## ZnO(000-1) contacted by PdSn3
ML-r2SCAN with HSE06 band edges results
remark: this method failed a lab check
φ_Bn: 0.27 eV

## Li3AtCl2 [Imm2]
ML-HSE06 results
predicted energy band gap: 4.44 eV

## (10-2) AlK5O4 surface [P2_1/c]
an ML model of the study of adsorption in HSE06+D4 (starting from r2SCAN's structures) results
OH adsorption energy (HSE06+D4): 0.07 eV

## amorphous Ge35Sb27Se38
ML-r2SCAN+rVV10 results
remark: a learned potential made the glass
formation energy: -0.04 eV/atom

## chalcopyrite ZnSiSb2, Si antisite on the Zn site
ML-DD-RSH-CAM results
remark: further charges may be stable
charge-state transition level (+/0) referenced to the VBM: 0.75 eV

## amorphous Hf32Al29Y23Si16 oxynitride with 50% N
ML-r2SCAN with HSE06's shift results
remark: a learned potential made the glass; this method failed a lab check
predicted optical band gap (Tauc): 3.77 eV

## a-Co–Nb–Fe–Ta (49 at.% Co, 24 at.% Nb, 15 at.% Fe and 12 at.% Ta)
ML-r²SCAN results
remark: a learned potential made the glass
density (d): 10.05 g cm⁻³

## C12H16Cl2N2Si [P-1]
ML-r2SCAN+rVV10 results
hole mass: 8.2 m_0

## MgCu2 on β-Ga2O3(100)
ML-r²SCAN results
interfacial energy: -2.10 J m-2

## monolayer PbI2 on 1T-TaSe2
ML-r2SCAN+rVV10 results
unrelaxed work of separation W_sep: 0.21 J m-2

## Ta3TlO9 [P2_1/m]
ML-HSE06 results
ion-clamped dielectric constant: 4.96

## CuGaTe2(110) [I-42d] deposited on La2TiO5(001) [Pnma]
ML-r2SCAN+rVV10 with HSE06 band edges results
VBO (CuGaTe2 relative to La2TiO5): 2.79 eV